Estimates, from a fitted model

compound | ML-estimated temperature of fusion [K]
Li2O5 is 565
CeWO5 is 1517
Mg3B is 1105
Co3B4 is 1704
Na9Li2La3MgBr22 is 775
SbF5 [P6_3/mmc] is 350
PbBrCl is 700
In2CoAg3Se4S2 is 1074
B2Ru0.6Os0.4 is 2025
Al4PbO3 is 1424
Pm2S3 is 2032
Ba3GeMoO8 is 1709
Ca9Si7O23 is 1863
EuBr2 is 1044
HoS0.97O0.03 is 2537
K2Rb4Se3 is 998